Crystal  Symmetry  Functional  Estimated band gap Eg [eV]
CaTi2CdIn4O12  I41/a  ML-r2SCAN meta-GGA  2.57
Ca4Si3Te2Se4  Cmmm  ML-optB88-vdW  0.09